These calculated values have been blurred a little, so none is exact.

For a system consisting of a defect pair of the Sn vacancy and F at the O position in alpha-tin monoxide (P4/nmm, No. 129), the approximate r2SCAN meta-GGA lowest energy found relative to the nearest pair (charge -1, 4.41 Å apart) is 0.21 eV.
Approximate r2SCAN meta-GGA predicts the lowest energy found relative to the nearest pair (charge +3, 3.23 Å apart) for a defect pair of the N vacancy and B at the Ga position in GaN (gallium nitride) to be about 1.6 eV.
The approximate r2SCAN meta-GGA prediction for the lowest energy found relative to the nearest pair (charge -2, 3.56 Å apart) of a defect pair of N at the O position and Ca at the Al position in α-aluminum oxide (R-3c, No. 167) is -0.72 eV.
As for a defect pair of In at a substitutional site and B at a substitutional site in Si (silicon), the lowest energy found relative to the nearest pair (charge -2, 4.52 Å apart) with approximate r2SCAN meta-GGA comes out at 0.12 eV.
Note that the approximate r2SCAN meta-GGA lowest energy found relative to the nearest pair (charge +1, 4.5 Å apart) for a defect pair of P at the N position and O at the N position in GaN (gallium nitride) is 0.06 eV.
Modelling a defect pair of Sc at the Hf position and N at the O position in monoclinic hafnia with approximate r2SCAN meta-GGA, one finds that the lowest energy found relative to the nearest pair (charge -2, 4.92 Å apart) is about -0.14 eV.
Turning to a defect pair of Mg at the Ga position and In at the Ga position in GaN (gallium nitride), the approximate r2SCAN meta-GGA lowest energy found relative to the nearest pair (charge -1, 4.5 Å apart) amounts to -0.1 eV.
At the approximate r2SCAN meta-GGA level, the lowest energy found relative to the nearest pair (charge -1, 3.53 Å apart) for a defect pair of N at the O position and Hf at the Si position in quartz (silica) (P3_221, No. 154) is about -0.70 eV.
If approximate r2SCAN meta-GGA is used for a defect pair of Si at the Al position and N at the O position in α-aluminum oxide, the resulting lowest energy found relative to the nearest pair (charge 0, 4.16 Å apart) is about 0.79 eV.
Entry for a defect pair of the O vacancy and La at the Sr position in antiferrodistortive STO (remark: sensitive to the host's soft mode; the perfect host can distort, which the reference lacks): approximate r2SCAN meta-GGA lowest energy found relative to the nearest pair (charge +3, 4.73 Å apart) = about 0.20 eV.
The lowest energy found relative to the nearest pair (charge +1, 4.16 Å apart) for a defect pair of the O vacancy and Mg at the Al position in corundum (aluminum oxide), according to approximate r2SCAN meta-GGA, is about 0.5 eV.
Going by approximate r2SCAN meta-GGA, the lowest energy found relative to the nearest pair (charge +1, 4.77 Å apart) for a defect pair of O at the S position and Cl at the S position in molybdenite (molybdenum disulphide) (P6_3/mmc, No. 194) should be about -0.12 eV.
Method: approximate r2SCAN meta-GGA; property: lowest energy found relative to the nearest pair (charge 0, 4.28 Å apart); structure: a defect pair of the O vacancy and Sr at the Hf position in monoclinic hafnia (P2_1/c, No. 14); value: about 1.20 eV.
In the approximate r2SCAN meta-GGA description of a defect pair of Si at a substitutional site and Si at a substitutional site in C (carbon) (Fd-3m, No. 227), the lowest energy found relative to the nearest pair (charge 0, 2.95 Å apart) is about -3.07 eV.
